Sr2AlO3Cl [P4/nmm] was studied in ML-r2SCAN+U, where its vibrational free energy F_vib at T = 1000 K equals -260 meV per atom.
Within ML-r2SCAN meta-GGA, Cs2Ra(CrO4)2 [R-3m] is found to have a T_Debye of 211 K.
Within ML-r2SCAN+rVV10, triclinic ZnGeF4 [P-1] is found to have a Debye temperature Θ_D based on the mean phonon frequency ⟨ω⟩ of 469 K.
A neutral vacant manganese site (Va_Mn) in tetragonal MnPtIn2 [P4/mmm] (Mn-rich) was studied in ML-r2SCAN meta-GGA, where its unrelaxed formation energy E_f equals 0.7 eV.
Within ML-r2SCAN meta-GGA, monoclinic PrPd9Zn3 [C2/m] is found to have a volume-specific absorption cross-section σ_abs/V of a small sphere in H₂O (700–1350 nm) of 5.3 μm²/μm³.
Within ML-r2SCAN meta-GGA, monoclinic Sr2Ag3UTe6 [C2/m] is found to have a cohesive energy (E_coh) of 3.5 eV atom⁻¹.
Within ML-r2SCAN+U, monoclinic CoPd2ZrO6 [C2/m] is found to have a volume-specific absorption cross-section σ_abs/V of a small sphere in H₂O (400–700 nm) of 10 μm²/μm³.
Within ML-r2SCAN meta-GGA, SrAlIrO6 [P312] is found to have a vibrational free energy F_vib at T = 200 K of 59 meV per atom.
K4SrH6 [R-3c] was studied in ML-r2SCAN + spin-orbit coupling, where its spin-orbit-induced spin splitting in the conduction band equals 0 meV.
Within ML-r2SCAN+rVV10, non-crystalline SiAlON (30.7 at.% Si, 5.8 at.% Al, 50.1 at.% O and 13.3 at.% N) (remark: a learned potential made the glass) is found to have an average bond length d_avg of 1.67 Å.
Within ML-r2SCAN meta-GGA, Y4Rh3Au [P4/mmm] is found to have a solar absorptance α_s (opaque) of 39 %.
trigonal LaYIr2Zn2 [P-3m1] was studied in ML-r2SCAN meta-GGA, where its ε″ (interband, 1.25 eV) equals 29.
triclinic C10H8Br2N2S2Si [P-1] was studied in ML-HSE06 hybrid DFT, where its estimated direct gap E_g^dir equals 3.6 eV.
Within ML-r2SCAN+U and HSE06, double perovskite Ca2CoWO6 is found to have a below-bandgap Fresnel reflectance of 0.13.
Within ML-r2SCAN+U, monoclinic CaMnP2O7 [P2_1/c] (at 300 K) is found to have a lattice thermal diffusivity α_L of 1.0 mm²/s.
Ho9CoSb2Pt7 [C2/m] was studied in ML-r2SCAN meta-GGA, where its optical reflectivity R at 633 nm equals 50 %.
Bi2PdAs2 [P4/mbm] was studied in ML-r2SCAN meta-GGA, where its ε″ (interband, 1.25 eV) equals 43.
triclinic Pb2BiVO6 [P-1] was studied in ML-r2SCAN meta-GGA, where its Debye temperature Θ_D based on the mean phonon frequency ⟨ω⟩ equals 556 K.
triclinic KHF2 [P-1] was studied in ML-r2SCAN + spin-orbit coupling, where its valence-band spin splitting equals 0.0 meV.
tetragonal La4CuZn3 [P4/mmm] was studied in ML-r2SCAN meta-GGA, where its single-crystal elastic constant C11 equals 76 GPa.
Within ML-r2SCAN+rVV10, hexagonal BaMgSe2S2 [P6_3mc] (at 300 K) is found to have a κ_L along c of 0.9 W/m·K.
orthorhombic MoPd2Zn3 [Cmmm] was studied in ML-r2SCAN meta-GGA, where its optical reflectivity R at 633 nm equals 58 %.
Interstitial hydrogen (H_i) in tetragonal BaPdTe [I4_1md] was studied in ML-HSE06 hybrid DFT (remark: further charges may be stable), where its (-1/0) CTL below the CBM equals 0.6 eV.
Within ML-r2SCAN + spin-orbit coupling, orthorhombic In2MgO6 [Pmc2_1] is found to have a CB spin-splitting coefficient α of 0.046 eV Å.
orthorhombic Mo5N6 [Cmmm] was studied in ML-r2SCAN meta-GGA, where its Fermi-level density of states equals 0.22 per eV per atom.
Within ML-r2SCAN+rVV10, triclinic IPb4GdTh6Cl36 [P1] is found to have a Young's modulus of elasticity of 20 GPa.
monoclinic Cu2NiMoO6 [P2_1] was studied in ML-r2SCAN+U, where its maximum local spin magnetic moment μ_spin within a sphere equals 1.6 μB.
Within ML-r2SCAN meta-GGA, cubic Lu3TlC [Pm-3m] is found to have a calculated density of 11 g/cm3.
orthorhombic Zr3FeSbPbO11 [C222_1] was studied in ML-r2SCAN meta-GGA, where its refraction index equals 2.3.
triclinic Sc3AuO6 [P-1] was studied in ML-HSE06 hybrid DFT, where its estimated minimum direct band gap with spin-orbit coupling equals 3.7 eV.
Within ML-r2SCAN+rVV10 with HSE06 band edges, Pd (100) on a CsGeI3 (11-20) substrate (remark: this method failed a lab check) is found to have a Schottky barrier Φ_p of -0.1 eV.
Within ML-r2SCAN meta-GGA, orthorhombic Ca3BiO3F3 [Pnma] is found to have an elastic anisotropy (universal index) of 0.6.